Learned estimates of DFT results for materials that may not exist (not calculations).

ML-r2SCAN+rVV10 shifted to the HSE06 gap predicts that NaAmGeS4 (P2_1) has an optical birefringence at 589 nm of 0.34.
ML-r2SCAN+U gives Ca7Fe2O10 (R3m) a total magnetic moment per atom of 0.001 μ_B/atom.